Estimated by a model fitted to DFT

With ML-predicted DFT-HSE06, we obtain for a pair made of Mg incorporated on the Hf sublattice and Nb incorporated on the Hf sublattice in polar orthorhombic hafnium dioxide (#29) (remark: shallow levels aren't counted) a transition level above valence band (+1/-1) of 1.09 eV.